Output of a DFT surrogate for materials that may not exist (not first-principles results):

Within ML-r²SCAN, La2CeBi2S8 (Pmn21) is found to have a static k value of 36.
S2 Ti1 (#186) was studied in ML-r2SCAN and r2SCAN+rVV10, where its static k value equals 106.
B5 Bi1 O9 (#14) was studied in ML-r²SCAN, where its static k value equals 8.
Within ML-r²SCAN, B1 F2 Ga1 S3 Sr1 (#176) is found to have a static k value of 10.
Within ML-r2SCAN+U and HSE06, Fe1 O12 Si4 Sr2 Zn1 (#9) is found to have a static k value of 8.
Within ML-r2SCANh, Ba2 Ca1 Se3 (#9) is found to have a static k value of 12.
CaTaO2N (Pna21) was studied in ML-r2SCAN and r2SCAN+rVV10, where its static k value equals 60.
ordered Na0.5Li1.5V2CoO7 (#15) was studied in ML-r2SCAN and HSE06, where its static k value equals 10.
As1 In1 Se1 Zn1 (#115) was studied in ML-r2SCAN and r2SCAN+rVV10, where its static k value equals 12.
Within ML-r²SCAN, Na5 S8 V1 W1 (#81) is found to have a static k value of 8.
B3 Mg4 O10 Sm1 (#8) was studied in ML-r²SCAN, where its static k value equals 10.
Within ML-r2SCAN and r2SCAN+rVV10, Sr5Al2Sb6 (Pbam) is found to have a static k value of 16.
Zn2Sn3O8 (P4332) was studied in ML-r2SCAN and HSE06, where its static k value equals 9.
Na2 O6 Pt1 Te1 (#63) was studied in ML-HSE, where its static k value equals 8.
Within ML-r2SCAN and r2SCAN+rVV10, Ag1 Ga1 Te4 Zn2 (#121) is found to have a static k value of 11.
Within ML-r2SCAN+U and HSE06, Mo1 Ni1 O4 (#63) is found to have a static k value of 7.
Within ML-r2SCAN and r2SCAN+rVV10, Ge2 S6 Si1 (#15) is found to have a static k value of 8.
RbNaMg2P2 (P4mm) was studied in ML-HSEsol, where its static k value equals 12.
Cs2Mg(H2P2O7)2·2H2O (#2) was studied in ML-r²SCAN, where its static k value equals 5.6.
Within ML-r²SCAN, Mg1 O6 P2 (#15) is found to have a static k value of 5.4.
Within ML-r²SCAN, Bi2 Mg1 Te4 (#166) is found to have a static k value of 50.
Within ML-r2SCAN and r2SCAN+rVV10, Y4Te3Se3 (R3m) is found to have a static k value of 15.
Within ML-r2SCAN and r2SCAN+rVV10, Cl1 In1 O3 S1 (#14) is found to have a static k value of 9.
CaGa2O4 (Fd-3m) was studied in ML-r²SCAN, where its static k value equals 12.